a VCoSi contact to BeTe(110) was studied in ML-r2SCAN, where its interface energy equals 1.94 J/m².
AgTa on amorphous Al2O3 was studied in ML-r2SCAN (remark: a learned potential made the glass; this method failed a lab check), where its effective work function equals 3.92 eV.
Within ML-r2SCAN with HSE06 band edges, N substituting for S (N_S) in wurtz-stannite CdAg2SiS4 (remark: further charges may be stable) is found to have a transition level above valence band (0/-1) of 0.68 eV.
Within ML-r2SCAN and PBEsol+U, Ba2HFeO3Se (P4/nmm) is found to have a static dielectric constant of 19.8.
Ti3MnGe3SbAuO18 (P-31c) was studied in ML-r2SCAN, where its predicted band gap equals 1.14 eV.
Er2BaS4O15 (C2/c) was studied in ML-r2SCAN+rVV10, where its bulk modulus equals 62 GPa.
C8H12Cl2O4 (I222) was studied in ML-HSE06, where its predicted band gap equals 6.12 eV.
the NbZr2S2 bilayer was studied in ML-r2SCAN+rVV10 (remark: this method failed a lab check), where its work of separation equals 0.446 J/m².
Within ML-r2SCAN+rVV10, Be7Ge8As7P8 (Pnma) is found to have an electron effective mass of 0.52 m_e.
Within an ML model of the study of a defect (r2SCAN, against HSE06's band edges), interstitial Cu in SrCaZn2As3 (C2/m) (remark: further charges may be stable) is found to have a defect's formation energy in mid-gap, under the growth that favours it of 1.16 eV.
Within ML-r2SCAN+rVV10 with HSE06 band edges, a NaCl(110)/InSb(111)A stack is found to have a valence offset (film less substrate) of -4.19 eV.
Within ML-r2SCAN+rVV10 with HSE06 band edges, Mg(10-10) on a BaS3(001) substrate (remark: this method failed a lab check) is found to have an electron barrier of 0.53 eV.